Estimates for ideal, clean interfaces

Cmmm Ta5B6(010) on I4/mcm Ni2B(101) was studied in surrogate r²SCAN+rVV10, where its work of separation equals 5.73 J/m^2.